Learned estimates of DFT results for known or invented materials

Q: What does ML-r2SCAN and r2SCAN+rVV10 give for BaTiO₄ (Pna2₁, no. 33)?
A: The ε∞ is 3.71.

Q: What does ML-r2SCAN+rVV10 with HSE06 band edges give for monolayer BiOI on CoSi2(111) (remark: this method failed a lab check)?
A: The φBn is 0.06 eV.

Task: estimate the ML-r2SCAN with HSE06 band edges result for a substitutional W impurity at the Mg site (W_Mg) in V₂Mg₂O₇ (P2₁/c, no. 14) (remark: further charges may be stable).
Answer: acceptor level (-/0) above Ev 4.18 eV

Q: What does an ML model of a dielectric-dependent hybrid+SOC give for the CaZrO₃/Sr₀.₅Ca₀.₅HfO₃ heterojunction, pseudomorphic on Sr₀.₅Pb₀.₅Zr₀.₇₅Ge₀.₂₅O₃(001) (remark: this method failed a lab check)?
A: The Ec(Sr₀.₅Ca₀.₅HfO₃) - Ec(CaZrO₃) is 0.30 eV.

Task: estimate the ML model of the study of a defect (r2SCAN, against HSE06's band edges, with one trapped carrier's self-interaction removed) result for Cl on O's site in P2O5 (P212121) (remark: further charges may be stable).
Answer: energy of formation of the defect with the Fermi energy at the gap centre, in the growth limit that favours it 1.74 eV

Q: What does ML-r2SCAN give for a-BaO-MgO-Ga₂O₃ (37.8 mol% MgO and 8.1 mol% Ga₂O₃, balance BaO) (remark: a learned potential made the glass)?
A: The εs is 14.5.

Q: What does ML-r2SCAN give for Rh in Ta at 600 K?
A: The GB segregation free energy is -0.60 eV.

Q: What does ML-r2SCAN give for BaLaAg2Os (I-4m2)?
A: The estimated band gap Eg is 0.00 eV.

Q: What does ML-r2SCAN give for a neutral vacancy on the Cr sublattice (v_Cr) in Pd₈CrV₂ (C2/m, no. 12) (Cr-rich)?
A: The defect formation enthalpy ΔHf is 1.53 eV.

Task: estimate the ML-r2SCAN result for FeO₂ (Pbca, no. 61).
Answer: B0 172 GPa

Task: estimate the ML-r2SCAN result for Ga₂AsSb(110) contacted by YH₂.
Answer: interface energy per unit area 0.01 J m⁻²

Q: What does ML-r2SCAN give for Ga₂HgSe₃ (C2/m, no. 12)?
A: The ε_elec from r2SCAN is 6.71.

Task: estimate the ML-RPBE result for the (201) surface of Co2Ir5 (C2/c).
Answer: E_ads of OH (RPBE) 0.28 eV

Task: estimate the ML-r2SCAN result for Ga₄Zn₇Mg₃ (C2/m, no. 12).
Answer: plasma frequency 5.87 eV

Task: estimate the ML-r2SCAN+U result for NbSnO₄ (Cm, no. 8) (at 300 K).
Answer: phonon thermal conductivity of the isotopically pure crystal 3.6 W/m·K

Task: estimate the ML-r2SCAN result for AlInLi₂Se₄ (I-4, no. 82) (remark: without LO-TO splitting).
Answer: ω_max(Γ) 401 cm^-1